{"formula": "SrBe2Si2O7", "sg": "C2/c", "xc": "ML-r2SCAN", "E_f [eV atom⁻¹]": -3.1}
{"formula": "Ag2Se5Sr2U", "sg": "C2/m, No. 12", "xc": "ML-r2SCAN+rVV10", "E_f [eV atom⁻¹]": -1.4}
{"formula": "Sr5Bi2Sb3Pt5", "sg": "Cm", "xc": "ML-r2SCAN", "E_f [eV atom⁻¹]": -1.0}
{"formula": "Au6CuMg4Si", "sg": "Pm, No. 6", "xc": "ML-r2SCAN", "E_f [eV atom⁻¹]": -0.4}
{"formula": "Cu3Pt4Tb6Zn10", "sg": "P1, No. 1", "xc": "ML-r2SCAN", "E_f [eV atom⁻¹]": -0.6}
{"formula": "Sc5Zn15Rh4", "sg": "Cmmm", "xc": "ML-r2SCAN", "E_f [eV atom⁻¹]": -0.5}
{"formula": "Au2BaBiIn", "sg": "I-4m2, No. 119", "xc": "ML-r2SCAN+rVV10", "E_f [eV atom⁻¹]": -0.6}
{"formula": "Cd18RaSe35TeZn17", "sg": "Cm, No. 8", "xc": "ML-HSEsol", "E_f [eV atom⁻¹]": -0.8}